A machine-learned model estimated all of the following values to approximate the stated functional; they are not calculations or measurements. Some random noise has been added.

Modelling the ZrIr2/Si(100) heterointerface hosting a single chromium interstitial (remark: an idealized interface) with ML-predicted r²SCAN, one finds that the interface segregation energy (referenced to the dopant inside the semiconductor, negative if the best interface site attracts it) is -1.60 eV.
For a N–F defect pair (N_O–F_O) in rutile (TiO2), the complex binding energy (neutral pair from neutral constituents, energy cost of separating the pair) expected from ML-predicted HSE06 is about 2.56 eV.
The ML-predicted r²SCAN value of the interfacial work of separation (both surfaces relaxed, impurity retained by the one that binds it more strongly) for Pb(111) in contact with scheelite-type HfGeO4(112) across an interface containing 1.2e15 chlorine atoms per square centimetre (remark: not checked against measurements) is 0.64 J m-2.
Density functional theory with ML-predicted r²SCAN puts the solute segregation energy (energy with the dopant at its preferred interface site less that with it in the semiconductor) for an interstitial chlorine atom in the interfacial region of Zn/Si(100) (remark: an idealized interface) at about -4.3 eV.
For the interface segregation energy of a substitutional aluminum atom at the PdGe/Ge(111) interface (remark: an idealized interface), ML-predicted r²SCAN yields -0.9 eV.
As for the nickel–sodium complex (Ni_Ge–Na_i) in tetragonal GeO2, the binding energy (positive if they attract) (between neutral defects) with ML-predicted HSE06 comes out at about 3.5 eV.
Modelling one manganese atom in an interstitial position at the interface between Mg and Ge(100) (remark: an idealized interface) with ML-predicted r²SCAN, one finds that the segregation energy (minimum dopant energy over interface sites minus its energy within the semiconductor) is -1.6 eV.
For the pair binding energy for neutral pair from neutral constituents (energy released on pairing) of Sb on Zn's site next to interstitial C in zinc-blende ZnSe (F-43m), ML-predicted HSE06 yields about 2.1 eV.
As for the W(110)/Ti-terminated Mn5Si3-type Ti5Si3(0001) junction incorporating hydrogen at an areal density of 3.1 nm^-2 (remark: this method has passed no lab check, and failed one on pairs that react), the relaxed work of adhesion with ML-predicted r²SCAN+rVV10 comes out at about 3.3 J m-2.
The short answer is that the ML-predicted r²SCAN separation energy per unit area (after relaxation, impurity kept on the side that minimizes the energy) for Sn(100) deposited over chlorine at 0.60 monolayer coverage on Mo-terminated cubic perovskite-type SrMoO3(001) (remark: not checked against measurements) is 0.2 J m-2.
Method: ML-predicted HSE06; property: pair binding energy for neutral defects (> 0 is attractive); structure: a nearest-neighbor W<sub>i</sub>–Au<sub>Ge</sub> pair in diamond-cubic germanium; value: about 1.8 eV.
When the sulfur-on-Si substitution at the plane of contact between Pd3Sn and SiGe(110) (remark: an idealized interface) is treated with ML-predicted r²SCAN, the segregation energy (final minus initial energy as the dopant leaves the semiconductor interior for the best interface site) is -2.1 eV.
The segregation energy per dopant atom that ML-predicted r²SCAN assigns to substitutional boron on the Ge site located at the Ge(100)/amorphous PrYO3 boundary (remark: an idealized interface; a learned potential made the glass) is -2.13 eV.
In the ML-predicted HSE06 description of a Sr dopant on a Si site complexed with a Ni dopant on a Ge site in zinc blende SiGe (long-range-ordered alloy), the E_bind (neutral defects, positive if bound) is 1.94 eV.
Using ML-predicted HSE06, we find that the binding energy (neutral pair relative to its separate neutral parts, positive if bound) for a pair of adjacent defects in 1L WSe2 comprising substitutional phosphorus on the W site and the W monovacancy is 1.1 eV.
Density functional theory with ML-predicted r²SCAN puts the segregation energy per dopant atom for the Er (hcp)/Si(100) heterointerface hosting the boron-on-Si substitution (remark: an idealized interface) at about -0.9 eV.
Modelling Au(111) in contact with C40-type VSi2(0001) across an interface containing fluorine at a dose of 1.1e15 cm^-2 (remark: not checked against measurements) with ML-predicted r²SCAN, one finds that the work of separation is 0.02 J m-2.
Here the pair binding energy (energy cost of separating the pair) for neutral pair from neutral constituents for interstitial Ru next to interstitial Zn in wurtzite ZnO (P63mc) is given by ML-predicted HSE06 as 0.7 eV.
